Surrogate-model predictions

| Formula | Space group | Case | Theory | Migration barrier [eV] |
|---|---|---|---|---|
| SiC | P63mc | K migration by the vacancy mechanism, 4H, on C's site, paired with a vacancy of C, charge -1 | ML-r2SCAN meta-GGA | 4.04 |